Approximate values from a learned model for possibly hypothetical materials:

amorphous Si24B29N26C21 at 2.525 g/cm³ by ML-r²SCAN+rVV10 (remark: a learned potential made the glass) -> mean bond length 1.71 angstrom
a-Al0.62Y0.27Ge0.11O1.55 by ML-r²SCAN+rVV10 (remark: a learned potential made the glass) -> mean bond length 1.98 angstrom
amorphous Ge45In14S41 by ML-r²SCAN+rVV10 (remark: a learned potential made the glass) -> mean bond length 2.48 angstrom
Fe0.51La0.21P0.28 metallic glass by ML-r2SCAN meta-GGA (remark: a learned potential made the glass) -> mean bond length 2.82 angstrom
amorphous Al30Ta28B25Hf17 oxide by ML-r²SCAN+rVV10 (remark: a learned potential made the glass) -> mean bond length 1.85 angstrom
amorphous In87Si13 oxide by ML-r²SCAN+rVV10 (remark: a learned potential made the glass) -> mean bond length 2.11 angstrom
amorphous silicon boron barium oxynitride (B/(Si+B+Ba) = 0.1, Ba/(Si+B+Ba) = 0.07, N/(N+O) = 0.24) by ML-r²SCAN+rVV10 (remark: a learned potential made the glass) -> mean bond length 1.80 angstrom
a-Hf0.75Pb0.25O1.75 by ML-r²SCAN+rVV10 (remark: a learned potential made the glass) -> mean bond length 2.19 angstrom
a-HfZrOx (Hf:Zr = 92:8) by ML-r²SCAN+rVV10 (remark: a learned potential made the glass) -> mean bond length 2.11 angstrom
amorphous Zn64Al19Ge17 oxide by ML-r²SCAN+rVV10 (remark: a learned potential made the glass) -> mean bond length 1.91 angstrom
amorphous Si74B16W10 by ML-r2SCAN meta-GGA (remark: a learned potential made the glass) -> mean bond length 2.43 angstrom
a-Ge0.13Sb0.16Se0.71 by ML-r²SCAN+rVV10 (remark: a learned potential made the glass) -> mean bond length 2.48 angstrom
Co0.85Ba0.15 metallic glass by ML-r2SCAN meta-GGA (remark: a learned potential made the glass) -> mean bond length 2.79 angstrom
amorphous silicon boron oxynitride (B/(Si+B) = 0.21, N/(N+O) = 0.61) by ML-r²SCAN+rVV10 (remark: a learned potential made the glass) -> mean bond length 1.66 angstrom
Fe0.81Co0.1P0.09 metallic glass by ML-r2SCAN meta-GGA (remark: a learned potential made the glass) -> mean bond length 2.57 angstrom
amorphous silicon barium aluminum hafnium oxynitride (Ba/(Si+Ba+Al+Hf) = 0.28, Al/(Si+Ba+Al+Hf) = 0.2, Hf/(Si+Ba+Al+Hf) = 0.2, N/(N+O) = 0.38) by ML-r²SCAN+rVV10 (remark: a learned potential made the glass) -> mean bond length 2.25 angstrom
amorphous titanium zirconium yttrium silicon oxynitride (Zr/(Ti+Zr+Y+Si) = 0.14, Y/(Ti+Zr+Y+Si) = 0.05, Si/(Ti+Zr+Y+Si) = 0.04, N/(N+O) = 0.07) by ML-r²SCAN+rVV10 (remark: a learned potential made the glass) -> mean bond length 2.00 angstrom
a-Ti0.42Ta0.38Al0.2O2.09 by ML-r²SCAN+rVV10 (remark: a learned potential made the glass) -> mean bond length 1.92 angstrom
amorphous Ni39Ir24P20Ta17 by ML-r2SCAN meta-GGA (remark: a learned potential made the glass) -> mean bond length 2.62 angstrom
a-Hf0.34Ge0.3Si0.21Zr0.15O2 by ML-r²SCAN+rVV10 (remark: a learned potential made the glass) -> mean bond length 1.94 angstrom
a-Sn0.54Ge0.36In0.1O1.95 by ML-r²SCAN+rVV10 (remark: a learned potential made the glass) -> mean bond length 2.00 angstrom
a-Ti0.16Ga0.05Te0.65S0.14 by ML-r²SCAN+rVV10 (remark: a learned potential made the glass) -> mean bond length 2.63 angstrom
amorphous zinc boron oxynitride (B/(Zn+B) = 0.1, N/(N+O) = 0.47) by ML-r²SCAN+rVV10 (remark: a learned potential made the glass) -> mean bond length 2.01 angstrom
a-Si0.62P0.33Ba0.05O2.12 by ML-r²SCAN+rVV10 (remark: a learned potential made the glass) -> mean bond length 1.70 angstrom
amorphous Sn67In18Zn15 oxide by ML-r²SCAN+rVV10 (remark: a learned potential made the glass) -> mean bond length 2.08 angstrom
a-Si0.64La0.36O1.82 by ML-r²SCAN+rVV10 (remark: a learned potential made the glass) -> mean bond length 2.07 angstrom
amorphous In79Ag21 oxide by ML-r²SCAN+rVV10 (remark: a learned potential made the glass) -> mean bond length 2.22 angstrom
amorphous Se70Zr20Bi10 oxide by ML-r²SCAN+rVV10 (remark: a learned potential made the glass) -> mean bond length 1.97 angstrom
a-In0.53Ga0.11Te0.36 by ML-r²SCAN+rVV10 (remark: a learned potential made the glass) -> mean bond length 2.86 angstrom
amorphous Co66Zn34 oxide by ML-r²SCAN+rVV10 (remark: a learned potential made the glass) -> mean bond length 1.99 angstrom
a-Ge0.39Hf0.39Sc0.22O1.89 by ML-r²SCAN+rVV10 (remark: a learned potential made the glass) -> mean bond length 2.01 angstrom
amorphous Ge15Sb23Zr14Te48 by ML-r²SCAN+rVV10 (remark: a learned potential made the glass) -> mean bond length 2.78 angstrom